Neural-network predictions for possibly hypothetical materials

Within ML-r²SCAN+rVV10 with HSE06 band edges, a rhombohedral bismuth triiodide (01-12)/cubic gallium arsenide (111)A heterostructure, fit 2 is found to have a band offset VBM(BiI<sub>3</sub>) − VBM(GaAs) of -1.29 eV.

ScO2 (space group Pa-3) was studied in ML-r²SCAN, where its α<sub>V</sub>/3 at 300 K equals 5.9 ppm/°C.

Within ML-r²SCAN, SnOs<sub>2</sub>Ru<sub>3</sub>B<sub>4</sub> (space group No. 123) is found to have a bulk elastic modulus of 286 GPa.

Os<sub>2</sub>Mg<sub>3</sub>P<sub>2</sub> (space group No. 63) was studied in ML-r²SCAN, where its predicted VBM–CBM gap equals 0.00 eV.

Within ML-RPBE, Hf<sub>4</sub>Sc<sub>4</sub>C<sub>7</sub>(001) (space group No. 10) is found to have an adsorption energy of atomic oxygen at the GGA-RPBE level of -1.62 eV.

I4/mmm Ba2ZnN2(001) on F-43m AlAs(110) was studied in ML-r²SCAN+rVV10 with HSE06 band edges, where its band offset VBM(Ba<sub>2</sub>ZnN<sub>2</sub>) − VBM(AlAs) equals 1.29 eV.

Within ML-r²SCAN, TaLaSr<sub>4</sub>O<sub>8</sub> (space group No. 13) (remark: without LO-TO splitting) is found to have a highest phonon wavenumber at q = 0 (without LO–TO splitting) of 733 1/cm.

Bi<sub>2</sub>NiS<sub>4</sub> (space group No. 74) was studied in ML-r²SCAN and PBEsol+U, where its static k value equals 46.8.